Approximate values from a learned model.

Compound	Symmetry	Functional	Predicted band gap with spin-orbit coupling [eV]
Ba2 Ge4 In1 Mn3	P-4m2, tetragonal	ML-r2SCAN meta-GGA	0.00
Cd5Te4S	R3m	ML-GW (G0W0@r2SCAN)	1.05
Ag1 As3 Ni1 P3	C222, orthorhombic	ML-r2SCAN+rVV10	0.01
K5AlIn2NHO5	P1	ML-HSE06 hybrid DFT	2.98
Ba1 O12 Rb4 U3	Im-3m, cubic	ML-r2SCAN meta-GGA	1.77
In1 Pt6 W1	P4/mmm, tetragonal	ML-r2SCAN meta-GGA	0.00
Li2Te	Fm-3m	ML-HSE06 hybrid DFT	2.93
Co3 In1 Pb1 S2	R-3m, rhombohedral	ML-r2SCAN meta-GGA	0.04